Formula, Space group, Case, Theory, Remark, Transition level above valence band (0/-1) [eV]
Ba4Nb2O9, #176, Sn replacing O, ML-r2SCAN with HSE06 band edges, further charges may be stable, 3.54
Ga2Se3, P61, In on Ga's site, ML-r2SCAN with HSE06 band edges, further charges may be stable, 2.04
Y3ScO6, #206, Zr replacing Sc, ML-r2SCAN with HSE06 band edges, further charges may be stable, 4.91
Na4GeO4, P-1, Al on Ge's site, ML-r2SCAN with HSE06 band edges, further charges may be stable, 2.44